Properties predicted by machine learning for real and hypothetical materials (not calculations)

Calculations on an a-Ti0.8Si0.2O1.71N0.19/Si gate stack with ML-r2SCAN with hybrid band edges (remark: a learned potential made the glass; this method failed a lab check) yield a conduction band offset (insulator relative to the semiconductor) of 0.23 eV.
Calculations on amorphous Tm2O3 on Ga2AsP with ML-r2SCAN with hybrid band edges (remark: a learned potential made the glass; this method failed a lab check; 4f levels left out) yield a conduction band offset (insulator relative to the semiconductor) of 1.40 eV.